Formula & Theory & Remark & Valence offset (film less substrate) [eV] \\
\hline
RbSmO2(0001)/Y2Si2O7(010) heterojunction & ML-r²SCAN+rVV10 with HSE06 band edges & 4f levels left out & 1.43 \\
SrZrN2(10-14)/Cs2S3(010) heterojunction & ML-r²SCAN+rVV10 with HSE06 band edges & - & 1.26 \\